These calculated values have been blurred a little, so none is exact

| Crystal | Symmetry | Case | Functional | Remark | Result |
|---|---|---|---|---|---|
| alpha-quartz SiO2 | P3221 | complex of substitutional F on the O sublattice and P at a Si site | approximate HSE06 | the host may rearrange around F_O(0) | binding energy with pair and constituents neutral 4.46 eV |
| α-Al2O3 | - | Be_Al substitution | approximate HSE06 | - | +2/+1 thermodynamic level (from VBM) 0.04 eV |
| crystalline InGaZnO4, with Ga and Zn ordered in rows | - | complex of nitrogen at an oxygen site and a H_i interstitial | approximate HSE06 | - | energy released by the reaction N_O(-1) + H_i(+1) → N_O–H_i(0) 1.61 eV |
| monoclinic ZrO2 | - | germanium on the zirconium site beside aluminum on the zirconium site | approximate HSE06 | the host may rearrange around Al_Zr–Ge_Zr(+1) | pair binding energy at total charge +1 0.62 eV |
| 2H-AlN | - | nearest-neighbour pair of an empty Al lattice site and Ge at a site normally held by Al | approximate HSE06 | v_Al can rearrange into a lower defect | binding energy (positive if they attract) (Ge_Al(+1) + v_Al(-2) → Ge_Al–v_Al(-1)) 1.63 eV |
| zinc-blende GaAs | - | Ga atom occupying an As site next to a Ga_As substitution | approximate HSE06 | - | energy lowering upon pairing, Ga_As(0) + Ga_As(0) → Ga_As–Ga_As(0) 0.55 eV |
| 4H-SiC | - | Be on Si's site next to Ge on Si's site | approximate HSE06 | - | transition level above valence band (-1/-2) 0.88 eV |
| SnO2 | - | -4 state of Ti substituting Sn and migrating via a Sn vacancy, rutile | approximate HSE06 | - | migration energy (along [0 0 1]) 3.17 eV |
| anatase TiO2 | I41/amd | Y atom occupying a Ti site next to an extra, interstitial H atom | approximate HSE06 | - | charge-conserving binding energy for Y_Ti(0) + H_i(+1) → Y_Ti–H_i(+1) 0.33 eV |
| wurtzite GaN | P63mc | single N interstitial immediately neighbouring the Sc_Ga substitutional defect | approximate HSE06 | - | energy gain upon Sc_Ga(0) + N_i(0) → Sc_Ga–N_i(0) 1.02 eV |
| bixbyite In2O3 | - | Zn substituting for In in the first coordination shell of the Si_In substitutional defect | approximate HSE06 | the host may rearrange around Si_In–Zn_In(+2); the host may rearrange around Zn_In(+1) | complex binding energy with E_F at the host's own trapped hole's level 0.34 eV |
| monoclinic Ga2O3 | - | nearest-neighbor pair of a V_Ga vacancy and magnesium in place of one gallium atom | approximate HSE06 | Mg_Ga–v_Ga(+2) can rearrange into a lower defect; the host may rearrange around Mg_Ga–v_Ga(+2); Mg_Ga–v_Ga(+1) can rearrange into a lower defect; the host may rearrange around Mg_Ga–v_Ga(+1); Mg_Ga–v_Ga can rearrange into a lower defect | transition level above valence band (+2/+1) 1.18 eV |